Estimated by a model fitted to DFT

MoO2(001) [P42/mnm]/Ta2Ni(101) [I4/mcm] interface
functional: ML-estimated r2SCAN+rVV10
work of separation: 3.99 J m-2

ZnSnAs2(110) [I-42d]/C(110) [Fd-3m] interface
functional: ML-estimated r2SCAN+rVV10
work of separation: 2.14 J m-2

Sr3Sn2O7(100) [Cmcm]/BeTe(110) [F-43m] interface
functional: ML-estimated r2SCAN+rVV10
work of separation: 0.71 J m-2

ScSe(100) [Fm-3m]/KNdS2(10-14) [R-3m] interface
functional: ML-estimated r2SCAN+rVV10
remark: this method failed a lab check: work of separation
work of separation: 0.52 J m-2